# Estimates from a network trained on simulations for possibly hypothetical materials

ML-DFT (PBEsol) gives the (101) surface of YCoC [P42/mmc] a work function of 3.05 eV.